Estimated by a model fitted to DFT

{"formula": "monoclinic HfO2", "case": "Ti_Hf–H_i", "xc": "estimated DFT-HSE06", "pair binding energy (positive = bound) for neutral defects [eV]": 2.28}